ML-DD-RSH-CAM gives Li on Zn's site in Mg5ZnO6 (C2/m) (remark: further charges may be stable) an acceptor ionization energy (0/-) of 1.5 eV.

ML-DD-RSH-CAM gives an Ir substitutional on Ca in orthorhombic Ca2TiO4 (Pbam, no. 55) (remark: further charges may be stable) an acceptor ionization energy (0/-) of 4.7 eV.

ML-r2SCAN with HSE06 band edges gives Cr on Sb's site in ZnSiSb2 (I-42d) (remark: further charges may be stable) an acceptor ionization energy (0/-) of 0.3 eV.

ML-r2SCAN+rVV10 with HSE06 band edges gives a Sn substitutional on In in cubic InP (indium monophosphide) (F-43m, no. 216) (remark: further charges may be stable) an acceptor ionization energy (0/-) of 1.7 eV.